# A fitted model's guesses for materials that may not exist (not first-principles results)

We ran ML-r²SCAN+rVV10 with HSE06 band edges on Hf(0001) on TiO2(001) (anatase structure) and found that its Schottky barrier height for electrons is -0.02 eV.

When amorphous Hf0.9Al0.1O1.95 on SiGe is calculated with ML-r²SCAN with hybrid band edges (remark: a learned potential made the glass; this method failed a lab check), the conduction band offset Ec(insulator) − Ec(semiconductor) is 2.08 eV.

We ran ML-r2SCAN on the Zn–InP(110) interface and found that its areal energy density of the interface is 0.59 J/m2.

We ran ML-r2SCAN on HfMoNi2Co2 in Pmn21 and found that its ΔEf is -0.15 eV/atom.

When C8H2Cu2N12O(10-1) surface in No. 15 is calculated with ML-r2SCAN, the surface energy σ is 0.16 J/m2.

We ran ML-r²SCAN with HSE06's shift on La0.5Ti0.18Hf0.18Sr0.14O1.61 glass (remark: a learned potential made the glass; this method failed a lab check) and found that its estimated Tauc optical gap is 4.73 eV.

When Mn2ZrF8·6H2O in No. 15 is calculated with ML-r²SCAN+U, the B0 is 43.7 GPa.

We ran ML-r2SCAN on the Er–InGaP2(110) interface and found that its areal energy density of the interface is -3.59 J/m2.

We ran ML-r²SCAN+rVV10 on YNaCl4(0001) surface in No. 143 and found that its surface energy σ is 0.15 J/m2.

When the In0.625Ga0.375As0.9375P0.0625/InAsSb (Sb content 18.75%) heterojunction, (110) orientation, at the in-plane lattice constant of InAs is calculated with ML-HSE06+SOC (remark: this method failed a lab check), the valence band offset Ev(first layer) − Ev(second layer) is -0.17 eV.

We ran ML-r2SCAN on LaIrIn4Ga in P4/mmm and found that its intraband plasma frequency is 4.76 eV.

When vanadium(II) selenide in No. 129 is calculated with ML-r²SCAN+rVV10, the ΔEf is -0.81 eV/atom.

We ran ML-HSE06 on substitutional Se on the F site in Bi2OF4 in No. 166 (remark: further charges may be stable) and found that its (0/1+) CTL above the VBM is 2.07 eV.

When Zn0.03Sb0.36Se0.61 glass is calculated with ML-r²SCAN with HSE06's shift (remark: a learned potential made the glass; this method failed a lab check), the estimated Tauc optical gap is 1.40 eV.

When the AlGaAs (Al content 25%)/InAlP (In content 37.5%) heterojunction, (001) orientation, at the in-plane lattice constant of GaAs is calculated with ML-HSE06+SOC (remark: this method failed a lab check), the valence band offset Ev(first layer) − Ev(second layer) is 0.67 eV.

When AcGaN2 in No. 14 is calculated with ML-r2SCAN, the estimated energy band gap is 2.24 eV.

When NaMgVO4 in P-1 is calculated with ML-r2SCAN, the ΔEf is -2.69 eV/atom.

We ran ML-r2SCAN on YAgGe in No. 216 and found that its hole effective mass is 0.34 m0.

We ran ML-r2SCAN on mercuric tungstate in No. 60 (at 300 K) and found that its lattice thermal conductivity without isotope scattering is 2.23 W/mK.

When YSc2Al4In2N9 in Cmc21 (at 300 K) is calculated with ML-r2SCAN, the lattice thermal conductivity without isotope scattering is 22.5 W/mK.

We ran ML-r2SCAN on ScFe5In7 in No. 44 and found that its ΔEf is -0.02 eV/atom.

When the (001) surface of K2TiO2S in Cmcm (from the bulk band edges) is calculated with ML-r2SCAN, the VBM depth below vacuum is 5.07 eV.

We ran ML-HSE06 on Ge0.14Si0.03Te0.72S0.11 glass (remark: a learned potential made the glass) and found that its estimated band gap excluding tail states is 1.39 eV.

We ran ML-r2SCAN on largely disordered BeMo on top of a-HfO2 (remark: a learned potential made the glass) and found that its work of separation with slabs frozen at the interface geometry is 2.93 J/m2.

We ran ML-r²SCAN+rVV10 with HSE06 band edges on monolayer arsenene on AuIn2(111) (remark: this method failed a lab check) and found that its Schottky barrier height for electrons is 0.66 eV.

When a neutral vacant Ga site in chromium gallium carbide in No. 194 (Ga-rich) is calculated with ML-r2SCAN, the ΔEf is 1.97 eV.

When GaSb/GaP on GaP0.25Sb0.75(110) is calculated with ML-HSE06+SOC (remark: this method failed a lab check), the valence band offset Ev(first layer) − Ev(second layer) is 0.85 eV.

We ran ML-r2SCAN on NbMo2 in I4/mmm and found that its estimated energy band gap is 0.00 eV.

We ran ML-r²SCAN with HSE06 band edges on substitutional O on the Po site in PoWBr3Cl3F2 in No. 7 (in the growth that favours it most) (remark: further charges may be stable) and found that its E_form (EF at midgap) is 2.42 eV.

We ran ML-r²SCAN+rVV10 on IrW7Se16(001) surface in No. 8 and found that its surface energy σ is 0.18 J/m2.

When a Fm-3m Cu(100)/P6_3/mmc SrCuAs(10-10) Schottky contact is calculated with ML-r²SCAN+rVV10 with HSE06 band edges (remark: this method failed a lab check), the Schottky barrier height for electrons is 0.70 eV.

When Cu2HgSnTe2S2(012) surface in No. 42 is calculated with ML-r²SCAN+rVV10, the surface energy σ is 0.43 J/m2.